1. tetragonal CoPdAl2 [P4/mmm]: ML-r²SCAN estimated band-gap energy 0.00 eV
2. monoclinic Ca2KAsO6 [P2_1/c]: ML-r²SCAN estimated band-gap energy 3.26 eV
3. triclinic BaZnSr2F8 [P-1]: ML-r2SCAN+rVV10 estimated band-gap energy 5.92 eV
4. tetragonal Sc2NbIr4Ge3 [P-4m2]: ML-r²SCAN estimated band-gap energy 0.00 eV
5. triclinic H12C20BrN2O4F [P-1]: ML-r2SCAN+rVV10 estimated band-gap energy 2.12 eV
6. trigonal NiRh6Bi4Te4 [P3m1]: ML-r²SCAN estimated band-gap energy 0.00 eV
7. PbFeF4 [I4/mcm]: ML-r2SCAN+U estimated band-gap energy 2.86 eV
8. triclinic Na3Cr2(PO4)2F2 [P-1]: ML-r2SCAN+U estimated band-gap energy 2.03 eV
9. Ta5GaCu2 [I4/mcm]: ML-PBEsol estimated band-gap energy 0.00 eV
10. monoclinic NiCoP2O7 [C2]: ML-r2SCAN+U estimated band-gap energy 3.72 eV
11. orthorhombic Sb6Ni2Pt [Immm]: ML-r²SCAN estimated band-gap energy 0.00 eV
12. YAuI6 [Amm2]: ML-r2SCAN+rVV10 estimated band-gap energy 0.43 eV
13. tetragonal Ta9S [P4/mmm]: ML-r2SCAN+D4 estimated band-gap energy 0.00 eV
14. cubic PbIn3Te4 [Pm-3m]: ML-r2SCAN+rVV10 estimated band-gap energy 0.00 eV
15. monoclinic Y6ScZn2 [C2/m]: ML-r²SCAN estimated band-gap energy 0.00 eV
16. cubic BaLaNiSn [F-43m]: ML-r²SCAN estimated band-gap energy 0.00 eV
17. monoclinic Ir2Ga5 [C2/c]: ML-r²SCAN estimated band-gap energy 0.00 eV
18. tetragonal CsScWO3F4 [P4/m]: ML-r2SCAN+rVV10 estimated band-gap energy 3.97 eV
19. trigonal PrY2Np3Ni3O18 [P-31c]: ML-r2SCAN+rVV10 (remark: 4f levels left out) estimated band-gap energy 0.62 eV
20. monoclinic Pd2Cr(SO4)2·6H2O [P2_1/c]: ML-r²SCAN estimated band-gap energy 0.92 eV
21. monoclinic Na2TiV2O6 [C2/m]: ML-r2SCAN+U estimated band-gap energy 1.03 eV
22. tetragonal SrY2Si4Ir [P4/m]: ML-r2SCAN+rVV10 estimated band-gap energy 0.00 eV
23. orthorhombic Mg10B3Ir4Au3 [Pmma]: ML-r²SCAN estimated band-gap energy 0.00 eV
24. monoclinic TiNb5O4 [C2/m]: ML-r²SCAN estimated band-gap energy 0.00 eV